Surrogate-model predictions

Ga on Al's site next to Nb on Al's site in α-Al2O3 was studied in estimated HSE06 (remark: shallow levels aren't counted), where its position of the +2/+1 level above the VBM equals 3.74 eV.
A Mn_i interstitial beside Sn at an Al site in 2H-AlN was studied in surrogate HSE06 (remark: shallow levels aren't counted), where its ε(+2/+1) − E_V equals 2.56 eV.
Within surrogate HSE06, C at a site normally held by Zn and substitutional Ge on the Zn site side by side in wurtzite ZnO (remark: shallow levels aren't counted) is found to have an energy of the +4/+2 transition above the valence band top of 1.29 eV.
S on Si's site next to interstitial Mn in Si-I was studied in surrogate HSE06 (remark: shallow levels aren't counted), where its E(+2/+1) − E_VBM equals 0.12 eV.
Within ML-HSE06, a vacancy of O next to interstitial Mn in rutile SnO2 (remark: shallow levels aren't counted) is found to have a transition level above valence band (+1/0) of 2.82 eV.
Within estimated HSE06, substitutional Sn on the Hf site as a nearest neighbour of P on the O sublattice in m-HfO2 (remark: shallow levels aren't counted) is found to have a transition level above valence band (-1/-3) of 4.94 eV.
A vanadium dopant on a silicon site next to an aluminum dopant on a carbon site in 4H-SiC (P6_3mc) was studied in ML-estimated hybrid DFT (HSE06) (remark: shallow levels aren't counted), where its (-1/-2) double acceptor level above the valence band equals 2.97 eV.
C on the La sublattice immediately neighbouring Co at an interstitial site in hexagonal La2O3 (P-3m1) was studied in ML-HSE06 (remark: shallow levels aren't counted), where its transition level above valence band (+2/0) equals 3.67 eV.